Task: estimate the ML-r²SCAN+rVV10 result for a (110)-oriented NaGe₂N₃ surface (space group #36).
Answer: IP 5.0 eV

Q: What does ML-r2SCAN meta-GGA give for a (101)-oriented BeAs₂ surface (space group #96)?
A: The IP is 5.1 eV.

Q: What does ML-r²SCAN+rVV10 give for a (100)-oriented ordered CsTe₀.₅Se₁.₅ surface (space group #198)?
A: The IP is 4.6 eV.

Q: What does ML-r²SCAN+rVV10 give for a (0001)-oriented ScI₃ surface (space group #148)?
A: The IP is 6.5 eV.

Q: What does ML-r2SCAN meta-GGA give for a (112̄)-oriented La₂₄BiIn₇O₄₈ surface (space group #8)?
A: The IP is 4.7 eV.

Task: estimate the ML-r2SCAN meta-GGA result for a (2̄11)-oriented Sc₃Cu₄InMo₈O₃₂ surface (space group #2).
Answer: IP 5.8 eV

Task: estimate the ML-r2SCAN meta-GGA result for a (010)-oriented Ca₄AuSb₃ surface (space group #15).
Answer: IP 3.8 eV

Task: estimate the ML-r²SCAN+rVV10 result for a (101)-oriented GaS₂ surface (space group #2).
Answer: IP 6.0 eV

Q: What does ML-r2SCAN meta-GGA give for a (101)-oriented ErOF surface (space group #129) (remark: 4f levels left out)?
A: The IP is 6.4 eV.

Q: What does ML-r2SCAN meta-GGA give for the (231) surface of MgNb6O16 (space group P-1)?
A: The IP is 7.4 eV.

Task: estimate the ML-r2SCAN meta-GGA result for a (102)-oriented AgGaSi₂P₄ surface (space group #82).
Answer: IP 5.5 eV

Task: estimate the ML-r2SCAN meta-GGA result for the (001) surface of AuBr (space group P42/ncm).
Answer: IP 5.7 eV

Task: estimate the ML-r²SCAN+rVV10 result for a (102̄)-oriented BaBi₂SnS₆ surface (space group #11).
Answer: IP 5.4 eV

Q: What does ML-r2SCAN meta-GGA give for a (120)-oriented CaZn₃S₄ surface (space group #31)?
A: The IP is 5.9 eV.

Task: estimate the ML-r²SCAN+rVV10 result for a (312̄)-oriented CdGa₂Se₃ surface (space group #12).
Answer: IP 5.7 eV

Q: What does ML-r2SCAN meta-GGA give for a (0001)-oriented La₉Y₁₅TeO₃₈ surface (space group #147)?
A: The IP is 4.1 eV.